Estimated by a model fitted to DFT

* ScS (100) (Fm-3m) covered by Bi (01-12) (R-3m): estimated r²SCAN+rVV10 ideal work of separation (W_sep) 0.76 J/m²
* TmNiSb (110) (F-43m) covered by HfGeTe₄ (010) (Cmc2₁): estimated r²SCAN+rVV10 ideal work of separation (W_sep) 1.01 J/m²
* ZnSiN₂ (010) (Pna2₁) covered by BN (110) (F-43m): estimated r²SCAN+rVV10 ideal work of separation (W_sep) 1.13 J/m²
* Ag (100) (Fm-3m) covered by Li (111) (Im-3m): estimated r²SCAN+rVV10 ideal work of separation (W_sep) 1.86 J/m²
* HfO₂ (001) (P4₂/nmc) covered by Co₂B (110) (I4/mcm): estimated r²SCAN+rVV10 (remark: this method failed a lab check: work of separation) ideal work of separation (W_sep) 2.2 J/m²
* ZnS (111)A (F-43m) covered by TiAl₃ (001) (I4/mmm): estimated r²SCAN+rVV10 (remark: this method failed a lab check: work of separation) ideal work of separation (W_sep) 1.44 J/m²
* Sc (0001) on litharge-structured SnO (001): estimated r²SCAN+rVV10 (remark: this method failed a lab check: a work of adhesion's change between two substrates) separation work 1.25 J/m²
* ThOS (001) (P4/nmm) covered by LaOBr (001) (P4/nmm): estimated r²SCAN+rVV10 ideal work of separation (W_sep) 0.66 J/m²
* I41md TaP(001) on P63/mmc Be(0001): estimated r²SCAN+rVV10 ideal work of separation (W_sep) 4.56 J/m²
* P63/mmc Er(0001) on R-3m GeSb2Te4(0001): estimated r²SCAN+rVV10 (remark: this method failed a lab check: work of separation) ideal work of separation (W_sep) 1.97 J/m²
* AlN (10-10) (P6₃mc) covered by ThIr₅ (10-10) (P6/mmm): estimated r²SCAN+rVV10 (remark: this method failed a lab check: work of separation) ideal work of separation (W_sep) 2.58 J/m²
* Ce (001) on fluorite-structured CoSi₂ (110): estimated r²SCAN+rVV10 (remark: this method has passed no lab check, and failed one on pairs that react) separation work 3.78 J/m²
* P-3m1 Sc2C(01-11) on Fm-3m Cu(100): estimated r²SCAN+rVV10 ideal work of separation (W_sep) 2.59 J/m²
* Th (100) (Fm-3m) covered by Cu₃Al (100) (Pmmn): estimated r²SCAN+rVV10 ideal work of separation (W_sep) 2.71 J/m²
* Hf₅Ge₃ (10-10) (P6₃/mcm) covered by Fe (110) (Im-3m): estimated r²SCAN+rVV10 ideal work of separation (W_sep) 4.25 J/m²
* K₂Se₃ (110) (Cmc2₁) covered by TiGa₃ (101) (I4/mmm): estimated r²SCAN+rVV10 (remark: this method failed a lab check: work of separation) ideal work of separation (W_sep) 1.35 J/m²